Estimates for ideal, clean interfaces

Q: What does ML-predicted r²SCAN+rVV10 give for the Ta(111)/Tm(0001) interface?
A: The W_sep is 3.43 J m⁻².

Q: What does ML-predicted r²SCAN+rVV10 give for the GdAlO3(100)/GaP(110) interface?
A: The W_sep is 1.65 J m⁻².

Q: What does ML-predicted r²SCAN+rVV10 give for the AgGaSe2(101)/HgI2(001) interface?
A: The W_sep is 0.2 J m⁻².

Task: estimate the ML-predicted r²SCAN+rVV10 result for the FePt(100)/Co2MnSi(110) interface.
Answer: W_sep 4.19 J m⁻²